About these data: all values are estimated by a machine-learned model of the named method and are neither calculated nor measured. Some random noise has been added.

Modelling a film of Ni(111) on LaOBr(001) (matlockite structure) with an amount of S equivalent to 0.60 ML at the interface (remark: this method failed a lab check: a work of adhesion's change between two substrates) with ML-r2SCAN+rVV10, one finds that the interfacial work of separation is about 0.3 J/m2.
For the work of separation of an interface holding Cl at an areal density of 2.2 nm^-2 between Ce(111) and TiSi2(111) (C54 structure) (remark: not checked against measurements), ML-r2SCAN yields about 2.3 J/m².
The short answer is that the ML-r2SCAN relaxed work of adhesion for In(101) on RuSi(110) (caesium chloride structure) with an amount of Cr equivalent to 2/3 ML where the two meet (remark: not checked against measurements) is about 2.46 J/m².
The ML-r2SCAN result for the work of separation after relaxation of the Sn(100)/β-gallia-type Al2O3(100) boundary decorated with C at a coverage of 2/3 ML (remark: not checked against measurements) is 0.07 J/m².
The table lists the ML-r2SCAN+rVV10 impurity-modified work of separation for MnP-type PtSi(011) covered first with a sheet density of 1.4e15 S atoms per cm² and then with Rh(111) (remark: this method has passed no lab check, and failed one on pairs that react) as 1.1 J/m².
With ML-r2SCAN+rVV10, the work of adhesion (energy per area to part the interface into relaxed surfaces, leaving the impurity where the energy is lower) for Cu(001) on polar orthorhombic hafnia-type HfO2(110) with F at 8.2 atoms per nm² between them (remark: this method failed a lab check: a work of adhesion's change between two substrates) is about 1.4 J/m2.
[ML-r2SCAN] The relaxed separation energy per unit area for corundum-type Ga2O3(11-20) coated with Ir(001), with 3/4 ML of O at the boundary (remark: not checked against measurements) is about 0.4 J/m².
The ML-r2SCAN+rVV10 value of the separation energy per unit area (after relaxation, impurity kept on the side that minimizes the energy) for the Au(001)/ReB2(10-10) (rhenium diboride structure) boundary decorated with S at 0.88 monolayer coverage (remark: this method has passed no lab check, and failed one on pairs that react) is 0.7 J/m².
For NiAl(110)/VSi-ended V3Si(001) (A15 structure) with 0.67 ML of O between film and substrate (remark: this method has passed no lab check, and failed one on pairs that react), the relaxed work of separation (cost per unit area of detaching the film, with the impurity on the more favourable face) expected from ML-r2SCAN+rVV10 is 1.46 J/m2.
